These calculated values have been blurred a little, so none is exact

{"compound": "HfSiO4", "space_group": "I41/amd", "system": "N-on-O substitution with a single P atom replacing Si as its nearest neighbour", "method": "approximate HSE06", "remark": "N_O–P_Si(+6) may not be converged; N_O–P_Si(+5) may not be converged; the host may rearrange around N_O–P_Si(+6)", "transition level above valence band (+6/+5) [eV]": -0.07}
{"compound": "β-Si3N4", "space_group": "P63/m", "system": "O interstitial beside a Si vacancy", "method": "approximate HSE06", "remark": "the host may rearrange around v_Si–O_i(-5); v_Si–O_i(-5) may not be converged; v_Si–O_i can rearrange into a lower defect; v_Si can rearrange into a lower defect; the host may rearrange around O_i(-2)", "binding energy (positive if they attract) (v_Si(-3) + O_i(-2) → v_Si–O_i(-5)) [eV]": -1.18}